Task: estimate the ML-r2SCAN meta-GGA result for glassy W<sub>0.7</sub>Si<sub>0.16</sub>Ti<sub>0.14</sub> (remark: a learned potential made the glass).
Answer: formation energy E<sub>f</sub> 0.2 eV/atom

Q: What does ML-r2SCAN+rVV10 give for K<sub>8</sub>H<sub>3</sub>Cl<sub>4</sub>F (R-3m, No. 166)?
A: The CBM effective mass is 0.8 mₑ.

Q: What does ML-r2SCAN meta-GGA give for SrGe<sub>2</sub>As<sub>2</sub>(11-23) surface (R-3m, No. 166)?
A: The surface energy σ is 0.4 J m⁻².

Q: What does ML-r2SCAN meta-GGA give for InTa<sub>2</sub>V<sub>2</sub>Se<sub>8</sub> (Imm2, No. 44)?
A: The shear modulus μ is 33 GPa.

Q: What does ML-HSE06 hybrid DFT give for ZnGe<sub>2</sub>Te<sub>5</sub> (Pnma, No. 62)?
A: The estimated band-gap energy is 0.6 eV.

Task: estimate the ML-r2SCAN meta-GGA result for ordered Cd<sub>2</sub>GaSi<sub>2</sub>As<sub>3.5</sub>P<sub>1.5</sub> (C2, No. 5).
Answer: ε(0) 13

Q: What does ML-r2SCAN meta-GGA give for the interface between Co<sub>3</sub>Ru and amorphous HfSiO<sub>4</sub> (remark: a learned potential made the glass; this method failed a lab check)?
A: The Φ<sub>m</sub>,eff is 4.5 eV.

Task: estimate the ML-HSE06 hybrid DFT result for Ag2NdO6 (Immm, No. 71) (remark: 4f levels left out).
Answer: estimated band-gap energy 0.0 eV

Q: What does ML-HSE06 with spin–orbit coupling give for the junction between In<sub>0.625</sub>Al<sub>0.375</sub>As<sub>0.375</sub>Sb<sub>0.625</sub> and In<sub>0.6875</sub>Ga<sub>0.3125</sub>As<sub>0.6875</sub>Sb<sub>0.3125</sub> on GaSb(001) (remark: this method failed a lab check)?
A: The band offset CBM(In<sub>0.6875</sub>Ga<sub>0.3125</sub>As<sub>0.6875</sub>Sb<sub>0.3125</sub>) − CBM(In<sub>0.625</sub>Al<sub>0.375</sub>As<sub>0.375</sub>Sb<sub>0.625</sub>) is -0.7 eV.

Q: What does ML-r2SCAN meta-GGA give for Ba<sub>2</sub>Ag<sub>2</sub>NiO<sub>2</sub>Se<sub>2</sub> (I4/mmm, No. 139)?
A: The estimated band-gap energy is 0.4 eV.

Q: What does ML-HSE06 hybrid DFT give for CaZnPBr (P4/nmm, No. 129)?
A: The E<sub>form</sub> is -1.3 eV/atom.

Task: estimate the ML-HSE06 with spin–orbit coupling result for Al0.0625Ga0.9375As0.625P0.375/ZnSe on GaAs(110) (remark: this method failed a lab check).
Answer: band offset CBM(ZnSe) − CBM(Al<sub>0.0625</sub>Ga<sub>0.9375</sub>As<sub>0.625</sub>P<sub>0.375</sub>) -0.1 eV